Formula, Symmetry, Method, Estimated E_gap [eV]
TiFeRuGe, F-43m, ML-HSE06, 1.1
AuSc4Se2S, P2/m, ML-HSE06, 0.0
tetragonal Li4SeS, #123, ML-HSE06, 3.9
monoclinic Mg5P8, #12, ML-GW (G₀W₀@r2SCAN), 2.1
trigonal NiPdMoO6, #163, ML-HSE06, 2.4
tetragonal Ni2Rh3Mo, #123, ML-HSE06, 0.0
triclinic SrMo2O7, #1, ML-HSE06, 3.7
triclinic Mn2H12C4SeSO12, #2, ML-HSE06, 4.5
monoclinic Cu16In7ZrO32, #5, ML-HSE06, 1.2
orthorhombic Ba2Cu4Ir3O12, #25, ML-HSE06, 0.1
cubic CdZnI4, #218, ML-HSE06, 3.6
tetragonal Na2Sr2S3, #134, ML-HSE06, 3.5